A fitted model's guesses (not simulated directly)

crystal & symmetry & functional & maximum phonon gap [cm^-1] \\
\hline
cadmium tellurite & Pbca, #61 & ML-DFT-r2SCAN & 117 \\
SiNb(PO₄)₃ & R3c, #161 & ML-DFT-r2SCAN & 204 \\
HfTi₂N₄ & R32, #155 & ML-DFT-r2SCAN & 10 \\
LaRhSi2 & Pnma & ML-DFT-r2SCAN & 23 \\
Mn₂Co & I4/mmm, #139 & ML-DFT-r2SCAN & 0 \\
Hf5Sb3As & P63/mcm & ML-DFT-r2SCAN & 8 \\
ZnPt₃(SO₄)₆ & R3, #146 & ML-DFT-r2SCAN & 221 \\
HgAlPSe & Pca2₁, #29 & ML-r2SCAN+rVV10 & 58 \\